Surrogate-model predictions

* hexagonal MoP(10-10)/cubic TaN(100): ML-r²SCAN+rVV10 work of separation 3.7 J/m²
* tetragonal LaCuOSe(101)/trigonal CaMg2Sb2(0001): ML-r²SCAN+rVV10 work of separation 0.9 J/m²
* tetragonal CoPt(001)/trigonal HfTe2(0001): ML-r²SCAN+rVV10 work of separation 1.2 J/m²
* cubic NbO(100)/CsCl-type TbMg(100): ML-r²SCAN+rVV10 work of separation 2.9 J/m²
* I-42d ZnGeAs2(110) on Fm-3m CaS(100): ML-r²SCAN+rVV10 work of separation 0.5 J/m²
* tetragonal Fe2B(101)/Pu2C3-type Y2C3(100): ML-r²SCAN+rVV10 work of separation 2.2 J/m²
* orthorhombic CaAg(111)/D8m W5Si3(100): ML-r²SCAN+rVV10 work of separation 2 J/m²
* monoclinic Cu6Sn5(001)/orthorhombic PdS2(001): ML-r²SCAN+rVV10 (remark: this method failed a lab check: work of separation) work of separation 0.7 J/m²